tetragonal MoO2 (100)/InN (0001)A by ML-r²SCAN+rVV10 with HSE06 band edges (remark: this method failed a lab check) => φ_Bn -0.57 eV
P6222 NbGe2(10-10) on Fd-3m MgAl2O4(100) by ML-r²SCAN+rVV10 with HSE06 band edges (remark: this method failed a lab check) => φ_Bn 2.94 eV
V2AlC (0001)/InSb (110) by ML-r²SCAN+rVV10 with HSE06 band edges (remark: this method failed a lab check) => φ_Bn -0.32 eV
LaRh2 (110)/SrTiN2 (001) by ML-r²SCAN+rVV10 with HSE06 band edges (remark: this method failed a lab check) => φ_Bn 0.23 eV
Fm-3m Ir(111) on P42/mnm MgF2(101) by ML-r²SCAN+rVV10 with HSE06 band edges (remark: this method failed a lab check) => φ_Bn 4.00 eV
TiAl (101)/SiGe (110) by ML-r²SCAN+rVV10 with HSE06 band edges (remark: this method failed a lab check) => φ_Bn 0.61 eV
RuO2 (110)/MgAl2Se4 (0001), lattice match 2 by ML-r²SCAN+rVV10 with HSE06 band edges (remark: this method failed a lab check) => φ_Bn 1.65 eV
Co2Si (100)/InP (100) by ML-r²SCAN+rVV10 with HSE06 band edges (remark: this method failed a lab check) => φ_Bn 0.53 eV